| compound | space group | case | theory | remark | result |
|---|---|---|---|---|---|
| Zn3HfSn2N6 | P31m | - | ML-r2SCANh | without LO-TO splitting | highest phonon wavenumber at q = 0 (without LO–TO splitting) 731 cm^-1 |
| amorphous Al62As38 oxide | - | - | an ML model of a learned potential | - | density 3.30 g/cm³ |
| MgGa4Sb3O6 | Cmmm | - | ML-PBEsol | - | ρ(300 K) 17.5 micro-ohm cm |
| (110) Na4MoSe5 surface | I4, tetragonal | - | ML-r2SCAN | - | surface energy 0.22 J/m2 |
| BiScO3/NaNbO3 heterojunction (substrate: KNbO3(001)) | - | - | an ML model of a dielectric-dependent hybrid + spin-orbit coupling | this method failed a lab check | conduction band step from BiScO3 to NaNbO3 -1.01 eV |
| amorphous gallium hafnium oxide (Ga0.84Hf0.16O1.58) | - | - | ML-r2SCAN+rVV10 | a learned potential made the glass | Young's modulus of elasticity 121 GPa |
| BaAuO2 | C2/m, monoclinic | - | ML-r2SCAN+U | - | electron effective mass m* 1.09 m_e |
| Li6Mg3MnZn2FeRu3 | P-4m2, tetragonal | - | ML-r2SCAN | - | ρ(300 K) 27.7 micro-ohm cm |
| LaGa0.75Sc0.25O3/AgTa0.5Nb0.5O3 heterojunction (substrate: LaGaO3(001)) | - | - | an ML model of a dielectric-dependent hybrid + spin-orbit coupling | this method failed a lab check | conduction band step from LaGa0.75Sc0.25O3 to AgTa0.5Nb0.5O3 -3.08 eV |
| Na2PtRh2O6 | C2/m, monoclinic | - | ML-HSE06 | - | estimated bandgap 3.25 eV |
| BaCaMgTe3 | Pnma, orthorhombic | - | ML-HSE06+D3 | - | estimated bandgap 2.23 eV |
| CaHfThO5 | C2/c, monoclinic | V_O defect, at the defect's most favorable μ limit | ML-r2SCAN with HSE06 band edges | further charges may be stable | formation energy ΔEf with the Fermi level at the center of the bandgap -0.95 eV |
| Pd | Fm-3m, cubic | isolated Sr impurity | ML-r2SCAN | - | solution energy relative to the elemental solute -0.58 eV |
| Y3Co6Ga2 | Cmmm, orthorhombic | - | ML-r2SCAN | - | incompressibility 105 GPa |
| (10-10) Zr5Al2Fe4SiIr surface | P3m1, trigonal | - | ML-r2SCAN | - | E_vac − EF 3.62 eV |
| H-terminated diamond(111)/NbIr3 interface | - | - | ML-r2SCAN | - | areal energy density of the interface 1.83 J/m2 |